Machine-learning estimates, not calculations

Formula	Functional	Remark	Work of separation W_sep [J m-2]
V(110) bonded to BaF2(111) (fluorite structure)	estimated r2SCAN+rVV10	this method failed a lab check: a work of adhesion's change between two substrates	0.8
perovskite CaSnO3(010)/ZnAs2(100)	estimated r2SCAN+rVV10	-	1
Cr3C(010)/Co2AlSi2(0001)	estimated r2SCAN+rVV10	-	5.5
Ti3Al(20-21)/Au(100)	estimated r2SCAN+rVV10	-	3.9